# Learned estimates of DFT results (not simulated directly)

Crystal & Theory & Remark & Ideal work of separation [J m⁻²] \\
\hline
interface between Cr(110) and PtSi(210) & ML-r²SCAN+rVV10 & this method failed a lab check & 3.50 \\
Cd(0001) on TaN(11−20) (ε-TaN structure) & ML-r²SCAN+rVV10 & this method failed a lab check & 0.96 \\
TiAl(101) on Ti-ended Ti2SC(0001) (211 MAX structure) & ML-r²SCAN+rVV10 & this method failed a lab check & 3.96 \\
interface between Cr(110) and B-terminated Ta2B(001) & ML-r²SCAN+rVV10 & this method failed a lab check & 4.84 \\
interface between Ca(001) and W-terminated WC(0001) & ML-r²SCAN+rVV10 & this method failed a lab check & 1.96 \\
interface between NiAl(110) and WO3(001) & ML-r²SCAN+rVV10 & this method failed a lab check & 0.94 \\
Ti(0001) on BP(110) (zinc blende structure) & ML-r²SCAN+rVV10 & this method failed a lab check & 3.99 \\
interface between CuPd(110) and Al-terminated Ti2AlN(0001) & ML-r²SCAN+rVV10 & this method failed a lab check & 3.97 \\
interface between In(101) and ScPO4(100) & ML-r²SCAN+rVV10 & this method failed a lab check & 0.41 \\
interface between Na(110) and CaO(001) & ML-r²SCAN+rVV10 & this method failed a lab check & 0.33 \\
interface between Bi(0001) and NbN(110) & ML-r²SCAN+rVV10 & this method failed a lab check & 1.28 \\
Pb(111) on Sr-ended SrHfO3(010) (orthorhombic perovskite structure) & ML-r²SCAN+rVV10 & this method failed a lab check & 0.54 \\